formula; symmetry; case; method; formation energy [eV]
FrPtTeO₆; P312, trigonal; V_O[0], O-rich; ML-r2SCAN; 1.39
BaCaMg; P4/nmm; neutral Mg vacancy, Mg-rich; ML-r2SCAN; 0.64
Ba6Ti2SnIrPd2Au2; P3; neutral Au vacancy, Au-rich; ML-r2SCAN; 1.95
Np5Tl2Ga3Se8O12; C2/m; neutral O vacancy, O-rich; ML-r2SCAN+rVV10; 3.77
Nb₂Ni₃Te₂Se₃S₅; Amm2, orthorhombic; V_S[0], S-rich; ML-r2SCAN+rVV10; 1.97
intermetallic TaNi₂; Immm, orthorhombic; V_Ta[0], Ta-rich; ML-r2SCAN; 3.52
PdN₆O₁₄; P2₁/c, monoclinic; V_N[0], N-rich; ML-r2SCAN; 1.04
LaNbC2; P212121; neutral C vacancy, C-rich; ML-r2SCAN; 0.88